# A fitted model's guesses for materials that may not exist

Al₂Ni₂Sc in #129 by ML-DFT (r2SCAN) -> bulk modulus B0 126 GPa
Cu(111)/LiYF₄(112) interface by ML-r2SCAN+rVV10 with HSE06 band edges -> n-type barrier height 4.26 eV
F4̄3m BeTe(100)/Fm3̄m Ru(111) heterointerface by ML-r2SCAN+rVV10 with HSE06 band edges -> VBO (BeTe relative to Ru) 0.57 eV
In0.1875Al0.375Ga0.4375As/In0.1875Ga0.8125Sb on InAs0.5625P0.4375(110) by ML-HSE06 with spin–orbit coupling (remark: this method failed a lab check) -> VBO (In₀.₁₈₇₅Al₀.₃₇₅Ga₀.₄₃₇₅As relative to In₀.₁₈₇₅Ga₀.₈₁₂₅Sb) -0.86 eV
In₃Ge₂Sb₉Se₂₃ in #36 by ML-hybrid DFT (HSE06) -> ε_inf 10.2
P63/mmc Co(0001) on Amm2 KNbO3(010) by ML-r2SCAN+rVV10 (remark: this method failed a lab check) -> interface separation energy 1.10 J/m2
SnMg₆Ca₂N₆ in #1 by ML-DFT (r2SCAN) -> elastic shear modulus 67 GPa
amorphous Zn64Sn21Fe15 oxide by ML-DFT (r2SCAN) (remark: a learned potential made the glass) -> εs 14.1
AgV₂NaH₄O₈ in #1 by ML-hybrid DFT (HSE06) -> predicted energy gap 3.60 eV
PdIrSb₆ in #12 by ML-r2SCAN+rVV10 -> E_f -0.29 eV atom⁻¹
PtCu6 in R-3, (011) surface by ML-DFT (r2SCAN) -> specific surface energy 1.72 J/m2
ordered Ba₀.₅Sr₀.₅O₂ in #11 by ML-hybrid DFT (HSE06) -> predicted energy gap 4.57 eV
Be3Ir on amorphous Al2O3 with 7 O/nm² between them by ML-DFT (r2SCAN) (remark: a learned potential made the glass; this method failed a lab check) -> effective workfunction Φ_eff 4.01 eV
bilayer NbOsSe4 by ML-r2SCAN+rVV10 (remark: this method failed a lab check) -> separation work 0.366 J/m2
Hf2Pd2AlSb in I-42d, Au on Sb's site by ML-hybrid DFT (HSE06) (remark: further charges may be stable) -> charge-state transition level (0/1-) referenced to the VBM 0.21 eV
amorphous SiO2/HfO2 with an oxide layer of 75% Al and 25% Sm by ML-DFT (r2SCAN) (remark: a learned potential made the glass; this method failed a lab check; the HfO2 is largely crystalline) -> threshold voltage shift -0.081 V
amorphous SiO2/HfO2 with an oxide layer of 50% V and 50% Zr by ML-DFT (r2SCAN) (remark: a learned potential made the glass; this method failed a lab check; the HfO2 is largely crystalline) -> threshold voltage shift -0.164 V
CrTi4N5 in C2/m, (001) surface by ML-DFT (r2SCAN) -> specific surface energy 2.08 J/m2
HfAl₄S₈(011) surface in #10 by ML-DFT (r2SCAN) -> ΔE_ads(H₂O) at the r²SCAN level -1.09 eV
α-Cr, Zn at infinite dilution by ML-DFT (r2SCAN) -> heat of solution ΔH_sol from the pure element 0.48 eV
PdCaO₂ in #123 by ML-r2SCAN+rVV10 -> predicted energy gap 0.00 eV
AgPd₇Sb₂(103) surface in #139 by ML-r2SCAN+rVV10 -> E_vac − EF 4.71 eV
P6₃/m Si₃N₄(0001) covered by I4/mmm WSi₂(001) by ML-r2SCAN+rVV10 (remark: this method failed a lab check) -> interface separation energy 3.30 J/m2
P4̄m2 AlGaAs₂(100) [zincblende (110)]/Fm3̄m SnTe(110) heterointerface by ML-r2SCAN+rVV10 with HSE06 band edges -> VBO (AlGaAs₂ relative to SnTe) -0.72 eV
ZrIr₃/InAs(110) by ML-DFT (r2SCAN) -> interfacial energy 0.82 J/m2
Ga2Sn2SbNbO12 in Cmm2, (010) surface by ML-r2SCAN+rVV10 -> specific surface energy 1.18 J/m2
I4/mcm TiSb₂(110) contact on Pnna SnWO₄(100), coincidence cell 2 by ML-r2SCAN+rVV10 with HSE06 band edges (remark: this method failed a lab check) -> n-type barrier height 0.21 eV
crystalline Mo3YN4 on amorphous HfO2 with 4.5 O/nm² between them by ML-DFT (r2SCAN) (remark: a learned potential made the glass) -> ideal work of separation with unrelaxed surfaces 4.00 J/m2
Pa₃Si(105) surface in #139 by ML-DFT (r2SCAN) -> E_vac − EF 3.38 eV
amorphous 33.1La₂O₃-26.3Al₂O₃-30.5ZrO₂-10.2Sc₂O₃ (mol%) by ML-r2SCAN+rVV10 (remark: a learned potential made the glass) -> modulus of elasticity 105 GPa
BaFe2(AsO4)2 in P21/c by ML-r2SCAN+U and HSE06 -> ε_inf 3.18
SnHf₃O₈ in #121, vacancy on the hafnium sublattice (V_Hf) by ML-hybrid DFT (HSE06) (remark: further charges may be stable) -> charge-state transition level (0/1-) referenced to the VBM 1.79 eV